Surrogate-model predictions

FeSn(20-21)/ZrS(001) / ML-estimated r2SCAN+rVV10 / work of separation W_sep 0.8 J m⁻²
NaCl(100)/Bi2Te2Se(0001) / ML-estimated r2SCAN+rVV10 / work of separation W_sep 0.2 J m⁻²
YB4(001)/ferroelectric orthorhombic ZrO2(100) / ML-estimated r2SCAN+rVV10 (remark: this method failed a lab check: work of separation) / work of separation W_sep 2.2 J m⁻²
BaAg2(011)/tetragonal YSi2(101) / ML-estimated r2SCAN+rVV10 / work of separation W_sep 1.3 J m⁻²
CoGa(111)/NbSe3(001) / ML-estimated r2SCAN+rVV10 / work of separation W_sep 1.9 J m⁻²
Ce(111)/orthorhombic perovskite-type LaInO3(100) / ML-estimated r2SCAN+rVV10 (remark: this method failed a lab check: a work of adhesion's change between two substrates) / work of separation W_sep 3 J m⁻²
Ni3S2(10-11)/LiPb(01-12) / ML-estimated r2SCAN+rVV10 / work of separation W_sep 1 J m⁻²
Os(0001)/cubic CdS(110) / ML-estimated r2SCAN+rVV10 (remark: this method failed a lab check: work of separation) / work of separation W_sep 1.9 J m⁻²
ZrTe(10-11)/Mg(0001) / ML-estimated r2SCAN+rVV10 / work of separation W_sep 1.5 J m⁻²
PrMg(110)/YIr2(110) / ML-estimated r2SCAN+rVV10 / work of separation W_sep 3.5 J m⁻²
I4/m Ti5Se4(110) on P63/mmc Ru(10-10) / ML-estimated r2SCAN+rVV10 / work of separation W_sep 2.7 J m⁻²
PdCoO2(01-15)/TiSi2(010) (Fddd) / ML-estimated r2SCAN+rVV10 / work of separation W_sep 3.4 J m⁻²
TiSi2(001) (Cmcm)/LaLuO3(100) / ML-estimated r2SCAN+rVV10 (remark: this method failed a lab check: work of separation) / work of separation W_sep 1.6 J m⁻²
P63/mmc Ti3SiC2(0001) on Pm-3m HoTl(110) / ML-estimated r2SCAN+rVV10 / work of separation W_sep 3.2 J m⁻²
Au(001) on O-ended PdCoO2(0001) (delafossite structure) / ML-estimated r2SCAN+rVV10 (remark: this method has passed no lab check, and failed one on pairs that react) / work of separation W_sep 2 J m⁻²
ZrPtGe(001)/Tl2PtCl6(111) / ML-estimated r2SCAN+rVV10 (remark: this method failed a lab check: work of separation) / work of separation W_sep 1.1 J m⁻²
LaBi(100)/Mo3Al2C(110) / ML-estimated r2SCAN+rVV10 / work of separation W_sep 1.9 J m⁻²
Sc(0001)/V-ended aluminium diboride-type VB2(0001) / ML-estimated r2SCAN+rVV10 (remark: this method has passed no lab check, and failed one on pairs that react) / work of separation W_sep 3.8 J m⁻²
Nb2B3(010)/TiSi(001) / ML-estimated r2SCAN+rVV10 / work of separation W_sep 3.8 J m⁻²
I4/m Nb4N5(001) on I4/mmm HfH2(112) / ML-estimated r2SCAN+rVV10 / work of separation W_sep 2.8 J m⁻²
In6S7(101)/NdOCl(001) / ML-estimated r2SCAN+rVV10 / work of separation W_sep 0.3 J m⁻²
BaAg2(011)/RuO2(110) / ML-estimated r2SCAN+rVV10 / work of separation W_sep 2 J m⁻²
Im-3m Ta(110) on Fm-3m Pd(110) / ML-estimated r2SCAN+rVV10 / work of separation W_sep 5.4 J m⁻²
V2AlC(0001)/YB6(111) / ML-estimated r2SCAN+rVV10 / work of separation W_sep 4.4 J m⁻²